Machine-learning estimates, not calculations

[ML-estimated DFT-HSE06] 2H-WSe2 (P63/mmc), Re on W's site next to interstitial F: pair binding energy for neutral defects (isolated defects minus complex) = 1.44 eV
[ML-estimated DFT-HSE06] bixbyite indium(III) oxide, arsenic substitutional on indium next to a molybdenum substitutional on indium: pair binding energy for (As_In-Mo_In)⁺² from As_In⁰ + Mo_In⁺² (isolated defects minus complex) = 0.56 eV